Rb2Mg2Te2S (space group C2/m) by ML-r²SCAN+rVV10 -> distance to the next conduction band 0.7 eV